Surrogate-model predictions

According to ML-estimated r2SCAN+rVV10, I4/mcm Fe2B(101) on Pbam Ti9Se2(010) has a work of separation of 3.2 J/m².

According to ML-estimated r2SCAN+rVV10, Fd-3m Ca2Ta2O7(100) on Pa-3 MgTe2(100) has a work of separation of 1.1 J/m².

At the ML-estimated r2SCAN+rVV10 level, I4/mmm Pa(110) on P63/mcm Y5Ge3(0001) shows a work of separation of 2.5 J/m².

At the ML-estimated r2SCAN+rVV10 level, I-42d CdGeAs2(101) on C2/m Ga2O3(100) shows a work of separation of 0.4 J/m².

According to ML-estimated r2SCAN+rVV10, the delafossite PtCoO2(0001)/tetragonal TiAl(001) interface has a work of separation of 7.9 J/m².

According to ML-estimated r2SCAN+rVV10, the NiAs-type RhTe(10-11)/rhombohedral AgScO2(01-12) interface (remark: this method failed a lab check: work of separation) has a work of separation of 1 J/m².

According to ML-estimated r2SCAN+rVV10, the orthorhombic NiGe(011)/hexagonal LaSeF(10-10) interface (remark: this method failed a lab check: work of separation) has a work of separation of 0.4 J/m².

At the ML-estimated r2SCAN+rVV10 level, the orthorhombic Ti9Se2(010)/rhombohedral RbSmSe2(10-11) interface (remark: this method failed a lab check: work of separation) shows a work of separation of 1 J/m².

At the ML-estimated r2SCAN+rVV10 level, the cubic NiMnSb(111)/hexagonal CdSe(0001)A interface (remark: this method failed a lab check: work of separation) shows a work of separation of 1.5 J/m².

At the ML-estimated r2SCAN+rVV10 level, the cubic V3Si(111)/cubic LaSb(100) interface shows a work of separation of 2.1 J/m².

According to ML-estimated r2SCAN+rVV10, the cubic GeTe(100)/rock-salt KI(110) interface has a work of separation of 0.2 J/m².

At the ML-estimated r2SCAN+rVV10 level, the C15 MgCu2(111)/SiO2(101) [P4_12_12] interface (remark: this method failed a lab check: work of separation) shows a work of separation of 2.9 J/m².

According to ML-estimated r2SCAN+rVV10, Pnma YF3(101) on R-3m RbTmS2(0001) has a work of separation of 0.4 J/m².

According to ML-estimated r2SCAN+rVV10, the tetragonal MnIr(112)/orthorhombic Na2PtO2(011) interface (remark: this method failed a lab check: work of separation) has a work of separation of 1.4 J/m².

According to ML-estimated r2SCAN+rVV10, the cubic ZrIr3(111)/tetragonal FePt(001) interface has a work of separation of 4.8 J/m².

At the ML-estimated r2SCAN+rVV10 level, the orthorhombic BaH2(001)/rock-salt HoN(100) interface shows a work of separation of 0.8 J/m².